Surrogate-model predictions

## diamond cubic elemental silicon (space group Fd-3m, no. 227), H–F defect pair (H_i–F_i)
ML-estimated HSE06 hybrid DFT results
binding energy Eb (p-type limit, EF = Ev, positive = bound): -0.03 eV

## θ-aluminum(III) oxide, Sn–Hf defect pair (Sn_Al–Hf_Al)
estimated HSE06 hybrid DFT results
binding energy Eb (neutral defects, positive = bound): 1.77 eV

## gallium monoarsenide (space group F-43m, no. 216), diffusion of Ga-site Cd via Ga vacancies, zinc-blende, net charge -4
ML-predicted HSE06 hybrid DFT results
migration barrier: 2.07 eV

## tetragonal rutile tin(IV) oxide, Si–Be defect pair (Si_Sn–Be_Sn)
estimated HSE06 hybrid DFT results
remark: shallow levels aren't counted
(0/1-) thermodynamic transition level below the conduction band edge: 1.52 eV

## bixbyite diindium trioxide, H–Y defect pair (H_i–Y_In)
ML-estimated HSE06 hybrid DFT results
binding energy Eb (neutral defects, positive = bound): 0.1 eV

## cubic indium monophosphide (space group F-43m, no. 216), O–Y defect pair (O_i–Y_In)
estimated HSE06 hybrid DFT results
binding energy Eb (p-type limit, EF = Ev, positive = bound): 0.32 eV

## hafnium(IV) oxide (space group Pca2_1, no. 29), As–Al defect pair (As_Hf–Al_Hf)
ML-estimated HSE06 hybrid DFT results
remark: shallow levels aren't counted
(1+/0) thermodynamic transition level above the valence band edge: 0.9 eV

## monoclinic ZrO2 (space group P21/c), Si on O's site next to interstitial O
surrogate HSE06 hybrid DFT results
remark: shallow levels aren't counted
(2-/4-) thermodynamic transition level above the valence band edge: 4.11 eV